La5In (P4/mmm), (001) facet; ML-r²SCAN; surface energy 0.75 J/m²